Predictions of a model fitted to DFT for known or invented materials (not simulated directly):

Task: estimate the ML-r²SCAN+rVV10 result for ThRb2Br4F2 [C2/m, no. 12].
Answer: hole effective mass mp* 2.08 m_0

Task: estimate the ML-r2SCAN result for CrCa3O6 [R-3, no. 148].
Answer: hole effective mass mp* 5.4 m_0

Task: estimate the ML-r2SCAN result for Al3Mn2Ba7O12F3 [P1, no. 1].
Answer: hole effective mass mp* 21.8 m_0

Q: What does ML-r2SCAN give for ZnAg2S4 [P42/mnm, no. 136]?
A: The hole effective mass mp* is 0.95 m_0.

Task: estimate the ML-r²SCAN+rVV10 result for Mn2HfSe4 [C2/m].
Answer: hole effective mass mp* 0.58 m_0

Task: estimate the ML-r²SCAN+rVV10 result for CsSbCdS3 [Cmcm, no. 63].
Answer: hole effective mass mp* 1.10 m_0

Task: estimate the ML-r2SCAN result for Al2Ni3F12 [Fmm2, no. 42].
Answer: hole effective mass mp* 22.3 m_0

Q: What does ML-r2SCAN give for PbCs6F8 [P21/c, no. 14]?
A: The hole effective mass mp* is 8.6 m_0.

Q: What does ML-r2SCAN give for lithium orthoantimonate (Li3SbO4) [P2/c, no. 13]?
A: The hole effective mass mp* is 3.6 m_0.

Task: estimate the ML-r2SCAN result for Ag3Cr3O13As [P-1, no. 2].
Answer: hole effective mass mp* 7.1 m_0

Task: estimate the ML-r2SCAN result for Nb2LaAgO7 [Pm, no. 6].
Answer: hole effective mass mp* 4.7 m_0

Task: estimate the ML-r2SCAN result for Mg2CuSr3Ba2Si4O16 [P3m1, no. 156].
Answer: hole effective mass mp* 12.6 m_0

Task: estimate the ML-r2SCAN result for TlMn4TbI2O12 [P2/c, no. 13].
Answer: hole effective mass mp* 8.7 m_0

Task: estimate the ML-r²SCAN+rVV10 result for KRb5Br6 [C2/m, no. 12].
Answer: hole effective mass mp* 4.1 m_0

Task: estimate the ML-r2SCAN result for BiLiS2 [P3m1, no. 156].
Answer: hole effective mass mp* 1.14 m_0

Q: What does ML-r²SCAN+rVV10 give for PbCa2GeTe4 [Cm, no. 8]?
A: The hole effective mass mp* is 0.39 m_0.